Estimates, from a fitted model

For each compound: ML-estimated longitudinal sound velocity [km/s]; ML-estimated enthalpy of formation [eV/at.]
Cd1.96Eu0.04Si0.49Sn0.5Te0.01 is 3.50 -0.02
MnHf₃CN is 5.3 -1.06
CuGaZr is 5.4 -0.52
orthorhombic Li₂KAsO₄ (Pmn2₁, No. 31) is 5.1 -2.14
fluorine is 2.49 -0.22
orthorhombic Nb₂O (Pbcn, No. 60) is 6.6 -1.45
Sr2CdSb2 is 3.52 -0.90
AuEu₃ is 2.31 -0.52
Ga₄Se₃ is 3.71 -0.59
Mn₄Si₄PtB₂H₂O₁₈ is 6.4 -2.38
cubic K₀.₅Cs₀.₅Fe₁.₃₃Sb (F4̄3m, No. 216) is 3.12 -0.25
Ag₂O₀.₈Se₀.₂ is 3.40 -0.23
K₀.₉₈Na₀.₀₂F is 4.61 -2.95
ZnSb₂Si is 4.46 -0.06
Mn₁₂Sc is 5.6 -0.09
Mo₀.₁W₀.₉ is 5.3 -0.02
Ta₁.₄₉Nb₀.₅₁CoO₆ is 6.2 -2.66
Mg2Si0.44Mn0.11Sn0.44Bi0.01 is 5.8 -0.23
Mg₂Si₀.₃₉Sn₀.₅₆₄Ge₀.₀₃₆Bi₀.₀₁ is 5.7 -0.26
Mg₂Si₀.₇₉Ge₀.₁₈Sn₀.₀₂Sb₀.₀₁ is 7.2 -0.26
SiBiPdO is 3.48 -0.92
K2H4PtO8Cl2 is 3.37 -0.78
Sr0.9Cu0.1 is 2.74 -0.02
Al₄H is 6.7 -0.01
Ag₂S₀.₉₈Se₀.₀₂ is 3.14 -0.11
CsSi₃Br₁₃ is 1.99 -1.15
monoclinic BrH₉In₃N (P2₁/c, No. 14) is 2.80 -0.13
InPr₃As₃ is 4.16 -1.33
trigonal Si₀.₉₄Ge₀.₀₆O₂ (P3₂21, No. 154) is 5.8 -3.08
Ni₃Y₂Ge₃O₁₂ is 6.6 -2.29
Zr₃GeC₂ is 6.9 -1.02
RuSc₂ is 5.1 -0.49